Estimates only: a machine-learned model predicted what each named method would give, and no value below is a calculation or measurement. Some random noise has been added.

Result for interstitial Al at the Ge(111) face beneath a layer of Pd2Ge (Fe2P type) (remark: an idealized interface), ML-r2SCAN level, interfacial segregation energy: about -3.4 eV.
Note on the 1NN complex of vanadium occupying one Si site with an interstitial Pt atom in Si3N4: neutral-pair binding energy with ML-HSE06 is about 1.6 eV.
[ML-HSE06] The pairwise binding energy for the Mo_i defect directly beside Zr on the Si sublattice in Si (remark: all defects neutral) is about 1.4 eV.
The ML-HSE06 binding energy of the added interstitial for Ti at an interstitial site added to a complex of one vacancy and four Be on adjoining lattice sites in silicon (remark: all defects neutral) is 2.08 eV.
If you need the pair stabilization energy (energy saved by combining two neutral defects into a neutral complex) for silicon containing Ta substituting for Si and an extra Cu atom between lattice sites as nearest neighbours, ML-HSE06 gives about 2.46 eV.
ML-HSE06 puts the association energy (energy released on pairing, with all species neutral) for one Mn atom in place of a host Ge atom in the first coordination shell of Au at a site normally held by Si in SiGe (F-43m) at 1.0 eV.
Result for the Sn(100)/Si-ended 312 MAX-type Ti3SiC2(0001) stack with Zr at 2/3 monolayer coverage between the layers (remark: not checked against measurements), ML-r2SCAN level, work of separation: 2.2 J/m2.
The ML-HSE06 functional places the defect-pair binding energy (all species neutral, positive for attraction) for interstitial O and Re on the Ge sublattice in adjacent positions in the Ge lattice at 0.5 eV.
If ML-HSE06 is used for the Cr_Ge substitutional defect in the first coordination shell of F at an interstitial site in SiGe (F-43m), the resulting pair binding energy (energy of the isolated neutral defects minus that of the neutral pair) is about 1.52 eV.
This section concerns Be on the Ge sublattice at the interface that Ge(001) forms with amorphous Sc0.9Si0.1O1.55 (remark: an idealized interface; a learned potential made the glass), whose bulk-to-interface transfer energy (dopant energy at the best interface site minus that in the semiconductor) in ML-r2SCAN is about -2.2 eV.
Estimated relaxed interfacial work of separation for Pb(001) on lithium niobate-type LiNbO3(11-20) with C impurities at 1.2e15 cm⁻² where the two meet (remark: this method failed a lab check: a work of adhesion's change between two substrates) (ML-r2SCAN+rVV10): about 0.6 J/m2.
The short answer is that the ML-HSE06 defect-pair binding energy for one Zn atom in an interstitial position in the first coordination shell of the Au_i defect in InGaZnO4 (remark: all defects neutral) is about 0.6 eV.
